Learned estimates of DFT results for known or invented materials (not simulated directly).

Compound; Symmetry; Functional; Remark; Result
amorphous Sb7Te59Se34; -; ML-r2SCAN+rVV10; a learned potential made the glass; density 5.42 g/cm³
Zr3Pb2C2; R-3m; ML-r²SCAN; -; shear modulus 51 GPa
LiBrPo4·3H2O; P63mc, hexagonal; ML-r2SCAN+rVV10; -; mean electron effective mass 0.28 electron masses
Cr2Ir3Zn; P4/mmm, tetragonal; ML-r²SCAN; -; formation energy -0.23 eV per atom